Crystal	Symmetry	Case	Method	Remark	Result
CsSr2Nb3O10	P4/mmm	-	ML-r²SCAN	-	high-frequency dielectric constant ε∞ (r2SCAN) 4.3
NdSmAl₂O₆	R32	-	ML-r²SCAN	-	ion-clamped dielectric constant 4.2
β-AlₓIn₁₋ₓGaO₃ (x = 0.5)/β-(AlₓGa₁₋ₓ)₂O₃ (x = 0.125) heterojunction, pseudomorphic on β-Ga₂O₃(−201)	-	-	an ML model of a dielectric-dependent hybrid + spin-orbit coupling	this method failed a lab check	conduction-band offset (β-Al₀.₂₅Ga₁.₇₅O₃ minus β-Al₀.₅In₀.₅GaO₃) 0.1 eV
CoTi₄I₃	Amm2	-	ML-r²SCAN	-	bulk modulus 26 GPa
TiTa₂Mn₂B₄C₃	P-6m2	-	ML-r²SCAN	-	bulk modulus 278 GPa
CaCoGe₂	Cmcm	neutral Ge vacancy, Ge-rich	ML-r²SCAN	-	E_form 1.6 eV
Ge2Te3	P-3	Sb on Ge's site	ML-r²SCAN+rVV10 with HSE06 band edges	further charges may be stable	(0/−1) level relative to the valence band maximum 0.8 eV
K₃Cr₁₁S₁₈	P-1	(-212) slab	ML-r²SCAN+rVV10	-	surface formation energy 0.8 J/m^2
In11S16	R-3m	-	ML-r²SCAN	-	shear modulus G 20 GPa
non-crystalline Ga₂₄As₃₀Se₄₆ (at.%)	-	-	ML-HSE	a learned potential made the glass	estimated bandgap without tail states 2.1 eV
BaTiO3	C2221	interstitial H	ML-HSE	further charges may be stable	(+1/0) level relative to the valence band maximum 3.5 eV
In0.375Ga0.625As0.75P0.25/GaAs0.75Sb0.25 on GaAs(001)	-	-	ML-HSE06 + spin-orbit coupling	this method failed a lab check	conduction-band offset (GaAs₀.₇₅Sb₀.₂₅ minus In₀.₃₇₅Ga₀.₆₂₅As₀.₇₅P₀.₂₅) 0.2 eV